Estimates, from a fitted model

Columns: ML-estimated Poisson's ratio; ML-estimated highest zone-center phonon frequency [cm-1]; ML-estimated Debye temperature [K]; ML-estimated bulk modulus [GPa]; ML-estimated melting point [K]
La₂N₃O: 0.29 1017 383 136 1781
HfZrCN (Fm3̄m): 0.20 622 578 252 3482
Ti0.95Cr0.05C0.9: 0.18 637 901 239 3077
B₀.₂Zr₀.₈Ni₃: 0.31 401 414 194 1609
As₀.₇Sb₀.₃ (Cmce): 0.26 247 211 36.0 829
Zr₂V₈NiC₉ (Fm3̄m): 0.24 780 693 242 2447
Na₂Rb: 0.32 142 107 4.65 379
Al₂O₇SrY₂: 0.24 750 655 176 2076
Mn₂GeC: 0.26 643 457 154 1422
TiC₀.₃₁₆₈Zr₀.₀₁₃₂N₀.₅₈: 0.20 669 880 263 2999
Sr₀.₉₂Ni₄Sb₅.₈₃Sn₆.₁₇: 0.28 206 267 85 1051
SiC1.017Mn0.0037B0.0112: 0.17 892 1066 213 2694
Ti₄VFe₄N: 0.27 572 491 201 1672
Al₀.₄₁Co₀.₅₉PO₄ (C222₁): 0.20 1237 514 53 1253
Al₀.₂Ga₀.₆Co₆.₃₂W₀.₈₈: 0.30 299 432 210 1479
Nb₀.₆Ta₀.₄C₀.₉₆₄: 0.23 620 686 320 3725